Approximate values from a learned model for real and hypothetical materials (not first-principles results).

a-Mg0.6Lu0.4Ox | ML-r²SCAN (remark: a learned potential made the glass) | static dielectric constant: 12.8
amorphous Te66Zn23Si11 | ML-r²SCAN (remark: a learned potential made the glass) | static dielectric constant: 17.3
a-Si-Al-Sc-O-N (cation ratio Si:Al:Sc = 43:31:26, N/(N+O) = 0.16) | ML-r²SCAN (remark: a learned potential made the glass) | static dielectric constant: 9.3
a-Hf-Si-Al-O-N (cation ratio Hf:Si:Al = 79:16:5, N/(N+O) = 0.12) | ML-r²SCAN (remark: a learned potential made the glass) | static dielectric constant: 16.8
amorphous Fe66La25Ti9 oxide | ML-r²SCAN (remark: a learned potential made the glass) | static dielectric constant: 18.9
a-Zn0.54Ti0.35Sn0.11Ox | ML-r²SCAN (remark: a learned potential made the glass) | static dielectric constant: 19.1
a-Al0.58Sc0.24La0.12Si0.06Ox | ML-r²SCAN (remark: a learned potential made the glass) | static dielectric constant: 12.7
amorphous Al53Ba23Si13Sr11 oxide | ML-r²SCAN (remark: a learned potential made the glass) | static dielectric constant: 9.8